# Output of a DFT surrogate for real and hypothetical materials (not calculations)

[ML-r2SCAN+rVV10] Cu8Cd3RhSn4S8Se8 (space group Imm2): formation energy per atom = -0.42 eV/atom
[ML-r2SCAN] ScMn6Fe8Re2B8 (space group I-4m2), Fe and Mn on each other's sites, charge: 0: defect formation energy E_form of a closely spaced antisite pair = -0.11 eV